Learned estimates of DFT results for known or invented materials (not simulated directly)

[ML-r2SCAN+rVV10 with HSE06 band edges] ZnAlSbTe (space group R3m), H_i defect, in the growth that favours it most (remark: further charges may be stable): formation energy with Fermi level in mid gap = 1.7 eV
[an ML model of the study of a defect (r2SCAN+rVV10, against HSE06's band edges)] anti-K2NiF4-type Ca4Bi2O, H_i defect (remark: further charges may be stable): defect's formation energy in mid-gap, under the growth that favours it = 1.2 eV
[ML-r2SCAN with HSE06 band edges] BaPt2O5 (barium platinum oxide) (space group Fmmm), V_O defect, in the growth that favours it most (remark: further charges may be stable): formation energy with Fermi level in mid gap = 1.3 eV
[ML-r2SCAN with HSE06 band edges] Si3N4 (silicon nitride) (space group R3), V_N defect, in the growth that favours it most (remark: further charges may be stable): formation energy with Fermi level in mid gap = 3.3 eV
[ML-r2SCAN with HSE06 band edges] LaOS (space group Cmce), Br_O defect, in the growth that favours it most (remark: further charges may be stable): formation energy with Fermi level in mid gap = 3.4 eV
[ML-r2SCAN with HSE06 band edges] Sr7Hf(GaO3)6 (space group R-3), Hf_Sr defect, in the growth that favours it most (remark: further charges may be stable): formation energy with Fermi level in mid gap = -0.1 eV
[ML-r2SCAN+rVV10 with HSE06 band edges] Sn4TeS3 (space group P-1), S_i defect, in the growth that favours it most (remark: further charges may be stable): formation energy with Fermi level in mid gap = 1.6 eV
[ML-r2SCAN with HSE06 band edges] HgBeS2 (mercury beryllium sulfide) (space group Pna2_1), Bi_S defect, in the growth that favours it most (remark: further charges may be stable): formation energy with Fermi level in mid gap = 2.7 eV
[ML-r2SCAN with HSE06 band edges] K2CdThS4 (potassium cadmium thorium sulfide) (space group P2/m), Ba_K defect, in the growth that favours it most (remark: further charges may be stable): formation energy with Fermi level in mid gap = -0.3 eV
[ML-r2SCAN with HSE06 band edges] Cu2SiSeS2 (space group Imm2), As_Se defect, in the growth that favours it most (remark: further charges may be stable): formation energy with Fermi level in mid gap = 0.7 eV
[ML-r2SCAN with HSE06 band edges] Sc5Zn2O10 (scandium zinc oxide) (space group Pc), Li_Sc defect, in the growth that favours it most (remark: further charges may be stable): formation energy with Fermi level in mid gap = 0.9 eV
[ML-r2SCAN with HSE06 band edges] Cd5OS4 (space group I-4m2), In_Cd defect, in the growth that favours it most (remark: further charges may be stable): formation energy with Fermi level in mid gap = -0.3 eV
[ML-r2SCAN with HSE06 band edges] Mn2SiO4 (manganese orthosilicate) (space group P-3m1), Mn_i defect, in the growth that favours it most (remark: further charges may be stable): formation energy with Fermi level in mid gap = 2.6 eV
[ML-r2SCAN+rVV10 with HSE06 band edges] Cs2HfTe3 (cesium hafnium telluride) (space group P2_1/c), Hf_Cs defect, in the growth that favours it most (remark: further charges may be stable): formation energy with Fermi level in mid gap = 1.8 eV
[an ML model of the study of a defect (r2SCAN, against HSE06's band edges)] BeZrAsP (space group Cc), O_As defect (remark: further charges may be stable): defect's formation energy in mid-gap, under the growth that favours it = 2.4 eV
[ML-r2SCAN with HSE06 band edges] BaLa2Sc2O7 (barium lanthanum scandium oxide) (space group P4_2/mnm), K_Ba defect, in the growth that favours it most (remark: further charges may be stable): formation energy with Fermi level in mid gap = -0.8 eV
[ML-r2SCAN with HSE06 band edges] C3Sc4 (space group I-43d), manganese on the carbon site, at the chemical potential limit most favorable to the defect (remark: further charges may be stable): formation energy with Fermi level in mid gap = 2.7 eV
[an ML model of the study of a defect (r2SCAN, against HSE06's band edges)] Au2MgSiS4 (space group I-42m), H_i defect (remark: further charges may be stable): defect's formation energy in mid-gap, under the growth that favours it = 1.5 eV
[ML-r2SCAN with HSE06 band edges] SiPbAu2O6 (space group P-1), V_Pb defect, in the growth that favours it most (remark: further charges may be stable): formation energy with Fermi level in mid gap = 2.3 eV
[ML-r2SCAN with HSE06 band edges] Hg3ZnS4 (mercury zinc sulfide) (space group P-43m), Zn_Hg defect, in the growth that favours it most (remark: further charges may be stable): formation energy with Fermi level in mid gap = 0.0 eV
[ML-r2SCAN with HSE06 band edges] AgCuSn2S4 (silver copper tin sulfide) (space group I-42m), S_i defect, in the growth that favours it most (remark: further charges may be stable): formation energy with Fermi level in mid gap = 1.3 eV
[ML-r2SCAN with HSE06 band edges] MgGeO3 (space group C2/c), Mn on Mg's site, in the growth that favours it most (remark: further charges may be stable): formation energy with Fermi level in mid gap = -0.3 eV
[ML-r2SCAN with HSE06 band edges] MgAs2Te4 (space group R-3m), C_As defect, in the growth that favours it most (remark: further charges may be stable): formation energy with Fermi level in mid gap = 2.6 eV
[ML-r2SCAN with HSE06 band edges] CsSbS2 (space group C2/c), S_i defect, in the growth that favours it most (remark: further charges may be stable): formation energy with Fermi level in mid gap = 0.5 eV